Estimates, from a fitted model

The ML-estimated elastic constant C44 of RbTlBr2 has a value of 4.60 GPa.